Formula; Space group; Functional; Remark; Result
La2RhPd3Sn4 (110) surface; P-4m2; an ML model of the study of adsorption in HSE06+D4 (starting from r2SCAN's structures); -; adsorption energy of OH by HSE06+D4 -1.25 eV
LaBiO2I2; P4mm; ML-DFT-r2SCAN; -; electron effective mass 0.33 electron masses
cobalt (10-10)/1L-ZrSe2; -; ML-r2SCAN+rVV10; -; unrelaxed work of separation 1.30 J/m²
calcium hafnate–calcium stannate heterointerface grown on Sr0.5Pb0.5Ti0.75Ge0.25O3(001); -; an ML model of a dielectric-dependent hybrid with spin–orbit coupling; this method failed a lab check; electron barrier from the first layer into the second -2.02 eV